crystal & method & remark & mass density (ρ) [g/cm^3] \\
\hline
amorphous Ga$_{0.61}$Zn$_{0.27}$Ge$_{0.12}$O$_{1.43}$ & ML-r2SCAN+rVV10 & a learned potential made the glass & 5.2 \\